Estimates for ideal, clean interfaces

estimated r2SCAN+rVV10 run on cubic C(110)/cubic Na3OCl(110) interface finished: ideal work of separation = 0.63 J/m2
estimated r2SCAN+rVV10 run on TiO2(100) (rutile type)/Ce(001) interface (remark: this method failed a lab check: a work of adhesion's change between two substrates) finished: ideal work of separation = 2.08 J/m2
estimated r2SCAN+rVV10 run on Fm-3m HfC(100) on P-3m1 TiTe2(0001) finished: ideal work of separation = 0.77 J/m2
estimated r2SCAN+rVV10 run on tetragonal Ti5Te4(100)/cubic ScPdSb(110) interface (remark: this method failed a lab check: work of separation) finished: ideal work of separation = 1.12 J/m2
estimated r2SCAN+rVV10 run on Pnma NaMgF3(010) on P21/c TaON(100) finished: ideal work of separation = 1.86 J/m2
estimated r2SCAN+rVV10 run on P21/m HfTe3(001) on Immm V3B4(001) finished: ideal work of separation = 2.19 J/m2
estimated r2SCAN+rVV10 run on Pnma TiB(101) on Fm-3m TiC(100) finished: ideal work of separation = 3.58 J/m2
estimated r2SCAN+rVV10 run on cubic Rb2Te(110)/rhombohedral NaHoS2(10-14) interface finished: ideal work of separation = 0.32 J/m2
estimated r2SCAN+rVV10 run on Fm-3m ThSe(100) on Fm-3m Ar(110) (remark: this method failed a lab check: work of separation) finished: ideal work of separation = 0.08 J/m2
estimated r2SCAN+rVV10 run on hexagonal Ru2B3(10-11)/hexagonal TiB2(10-11) interface finished: ideal work of separation = 4.7 J/m2
estimated r2SCAN+rVV10 run on orthorhombic LaYO3(100)/orthorhombic BaZnF4(010) interface finished: ideal work of separation = 0.96 J/m2
estimated r2SCAN+rVV10 run on TiSi2(111) [Fddd]/cubic ScPt3(110) interface finished: ideal work of separation = 4.4 J/m2